1. RbAuHg2 [Cmcm, No. 63], neutral vacant Hg site (Va_Hg), Hg-rich: ML-DFT-r2SCAN defect formation energy 0.5 eV
2. Li4SnO4 [Pnma]: ML-DFT-r2SCAN ion-clamped dielectric constant 3.0